| Crystal | Symmetry | System | Theory | Remark | Result |
|---|---|---|---|---|---|
| monoclinic VCuK2Se2S2 | C2/c, no. 15 | sulfur vacancy (Vac_S) | ML-DD-RSH-CAM | further charges may be stable | (0/-) CTL above the VBM 2.44 eV |
| InxAl1−xAs (x = 0.1875)–GaSb heterointerface on GaAs(001) | - | - | ML-HSE06 + spin-orbit coupling | this method failed a lab check | valence band discontinuity ΔE_v (positive if higher in In0.1875Al0.8125As) -1.53 eV |
| HfCo4Ge2 | P42/mnm | (110) surface | an ML model of the study of adsorption in HSE06 (starting from r²SCAN's structures) | - | H adsorption energy (HSE06) -0.89 eV |
| monoclinic In2HgSe2Cl3 | C2/m, no. 12 | - | ML-r²SCAN+rVV10 | - | ΔE_f -0.93 eV per atom |
| Al6TiO2 | P-3 | - | ML-r²SCAN+rVV10 | - | plasma frequency 4.55 eV |
| trigonal Ru5MnCa24O36 | P-3, no. 147 | - | ML-r2SCAN | - | predicted band gap E_g 0.19 eV |
| trigonal Sc7Sb3Te4Se2 | P-31m, no. 162 | - | ML-r²SCAN+rVV10 | - | predicted band gap E_g 0.00 eV |
| InxAl1−xN (x = 0.3125)–AlxGa1−xN (x = 0.3125) heterointerface on AlN(0001) | - | - | ML-HSE06 + spin-orbit coupling | this method failed a lab check | valence band discontinuity ΔE_v (positive if higher in In0.3125Al0.6875N) 0.31 eV |
| Na2PdBr5 | Cmcm | (011) surface | ML-r²SCAN+rVV10 | - | E_vac − E_F 5.91 eV |
| C18H17IO3 | P21 | - | ML-r2SCAN | - | r2SCAN-BTE orientationally averaged lattice thermal conductivity at 300 K in the isotopically pure limit 1.13 W/mK |
| amorphous Ge17Sb42Se18S23 (at.%) | - | - | ML-r²SCAN+rVV10 | a learned potential made the glass | volumetric mass density 4.90 g/cc |
| Sr6HfO8 | Fm-3m | (311) surface | ML-r2SCAN | - | surface energy γ 1.15 J m⁻² |
| tetragonal PtPdMgSc | P4mm, no. 99 | neutral magnesium vacancy (V_Mg), Mg-rich | ML-r2SCAN | - | E_form 2.14 eV |
| triclinic AuGa6In5 | P-1, no. 2 | - | ML-r2SCAN | - | plasma frequency 6.87 eV |
| amorphous Al0.73Ta0.14Si0.13O1.117N0.392 | - | - | ML-r2SCAN | a learned potential made the glass | static relative permittivity 10.3 |
| monoclinic Rb3Sb2Br9 | P2_1/c, no. 14 | bromine vacancy (V_Br) | ML-r²SCAN+rVV10 with HSE06 band edges | further charges may be stable | (0/-) CTL above the VBM 1.98 eV |